# Values estimated by a neural network for known or invented materials

ML-r2SCAN meta-GGA run on triclinic B₆O₃P₄ (P1̄) finished: predicted minimum direct band gap = 1.64 eV
ML-r2SCAN meta-GGA run on tetragonal Au₂BeBa₄O₈ (I4/mmm) finished: mean sound velocity vm = 2.42 km/s
ML-r2SCAN+U run on orthorhombic SrYb₂NiO₅ (Pnma) finished: predicted fundamental gap including spin–orbit effects = 0.58 eV
ML-r2SCAN meta-GGA run on tetragonal Mn₅PdTa₄ (P4/mmm) finished: single-crystal elastic constant C66 = 86.7 GPa
ML-r2SCAN meta-GGA run on tetragonal Ga₃Zn₄AuLa₂ (P4̄m2) finished: reflectivity at 450 nm = 54.4 %
ML-r2SCAN meta-GGA run on cubic ZnV₃ (Pm3̄m) finished: μ_0M_s = 0.019 T
ML-r2SCAN meta-GGA run on Y3AlGaGe2 (P4/mmm) finished: single-crystal elastic constant C66 = 64.7 GPa
ML-r2SCAN+rVV10 and r2SCAN run on tetragonal Ba₂OS (P4/nmm) finished: Eb (electron polaron) = 96 meV
ML-r2SCAN meta-GGA run on monoclinic AgLiO₂ (C2/m) finished: predicted minimum direct band gap = 1.22 eV
ML-r2SCAN+rVV10 run on triclinic C₉H₅ClP₂OS (P1̄) finished: conduction-band density-of-states effective mass = 5.4 m₀
ML-r2SCAN meta-GGA run on tetragonal InNi₆Bi (P4₂/mmc) finished: Fermi-level spin polarization = -34 %
ML-r2SCAN meta-GGA run on rhombohedral Zr₈C₅N₃ (R3̄m) finished: √⟨v_F²⟩ = 8.6 ×10⁵ m/s
ML-r2SCAN meta-GGA run on As2SnCo2 (Cmce) finished: energy of the lowest non-ferromagnetic order relative to the ferromagnetic state = -2 meV per magnetic atom
ML-r2SCAN meta-GGA run on monoclinic Pt₂Ir₄NiGa (C2/m) finished: DOS at EF with SOC = 0.84 per eV per atom
ML-r2SCAN+rVV10 shifted to the HSE06 gap run on triclinic B₈H₁₁NO₇ (P1̄) finished: refractive index in the long-wavelength limit = 1.585
ML-r2SCAN+rVV10 shifted to the HSE06 gap run on triclinic C₁₅H₁₇N₃O₃ (P1̄) finished: optical constant n at 589 nm = 1.85